Task: estimate the ML-DFT (r2SCAN) result for BaRhGe2 (Cmcm, #63).
Answer: Debye temperature 238 K